# Predictions of a model fitted to DFT for possibly hypothetical materials (not calculations)

La0.5Bi0.5LuO3/PbZrO3 on LaScO3(001) was studied in an ML model of a dielectric-dependent hybrid with spin–orbit coupling (remark: this method failed a lab check), where its barrier height for holes going from La0.5Bi0.5LuO3 to PbZrO3 equals 0.12 eV.

Within an ML model of a dielectric-dependent hybrid with spin–orbit coupling, the β-Ga1.25Al0.75O3/β-AlGa0.5In0.5O3 heterojunction on a (010) β-AlGaO3 substrate (remark: this method failed a lab check) is found to have a barrier height for holes going from β-Al0.75Ga1.25O3 to β-AlIn0.5Ga0.5O3 of -0.01 eV.

Within an ML model of a dielectric-dependent hybrid with spin–orbit coupling, the β-Al0.75In0.5Ga0.75O3/β-Al0.25In0.5Ga1.25O3 heterojunction on a (001) β-Ga2O3 substrate (remark: this method failed a lab check) is found to have a barrier height for holes going from β-Al0.75In0.5Ga0.75O3 to β-Al0.25In0.5Ga1.25O3 of -0.09 eV.

Within an ML model of a dielectric-dependent hybrid with spin–orbit coupling, the Bi0.5La0.5InO3/Pb0.5Sr0.5HfO3 heterojunction on a (001) PbHfO3 substrate (remark: this method failed a lab check) is found to have a barrier height for holes going from La0.5Bi0.5InO3 to Sr0.5Pb0.5HfO3 of -0.10 eV.

K0.5Ag0.5Nb0.75Sb0.25O3/Ba0.5Pb0.5SnO3 on BaSn0.5Ge0.5O3(001) was studied in an ML model of a dielectric-dependent hybrid with spin–orbit coupling (remark: this method failed a lab check), where its barrier height for holes going from K0.5Ag0.5Nb0.75Sb0.25O3 to Ba0.5Pb0.5SnO3 equals 0.06 eV.

the CaGe0.5Zr0.5O3/NaSb0.5Ta0.5O3 heterojunction on a (001) SrTiO3 substrate was studied in an ML model of a dielectric-dependent hybrid with spin–orbit coupling (remark: this method failed a lab check), where its barrier height for holes going from CaZr0.5Ge0.5O3 to NaTa0.5Sb0.5O3 equals 0.12 eV.

Within an ML model of a dielectric-dependent hybrid with spin–orbit coupling, β-Al1.5In0.5O3/β-AlGaO3 on β-Al0.25Ga1.75O3(001) (remark: this method failed a lab check) is found to have a barrier height for holes going from β-Al1.5In0.5O3 to β-AlGaO3 of -0.11 eV.

the KTaO3/NaNb0.25Ta0.75O3 heterojunction on a (001) K0.5Na0.5TaO3 substrate was studied in an ML model of a dielectric-dependent hybrid with spin–orbit coupling (remark: this method failed a lab check), where its barrier height for holes going from KTaO3 to NaTa0.75Nb0.25O3 equals -0.07 eV.

Within an ML model of a dielectric-dependent hybrid with spin–orbit coupling, the LaGaO3/Ba0.5Sr0.5Hf0.75Ti0.25O3 heterojunction on a (001) KTa0.25Nb0.75O3 substrate (remark: this method failed a lab check) is found to have a barrier height for holes going from LaGaO3 to Ba0.5Sr0.5Hf0.75Ti0.25O3 of 0.21 eV.

the β-In0.25Al0.75GaO3/β-Ga0.5Al1.5O3 heterojunction on a (−201) β-Al1.5Ga0.5O3 substrate was studied in an ML model of a dielectric-dependent hybrid with spin–orbit coupling (remark: this method failed a lab check), where its barrier height for holes going from β-Al0.75In0.25GaO3 to β-Al1.5Ga0.5O3 equals 0.54 eV.

the KNbO3/BaSnO3 heterojunction on a (001) BiInO3 substrate was studied in an ML model of a dielectric-dependent hybrid with spin–orbit coupling (remark: this method failed a lab check), where its barrier height for holes going from KNbO3 to BaSnO3 equals 0.68 eV.

Within an ML model of a dielectric-dependent hybrid with spin–orbit coupling, the Bi0.5La0.5LuO3/PbTiO3 heterojunction on a (001) KTaO3 substrate (remark: this method failed a lab check) is found to have a barrier height for holes going from La0.5Bi0.5LuO3 to PbTiO3 of 0.02 eV.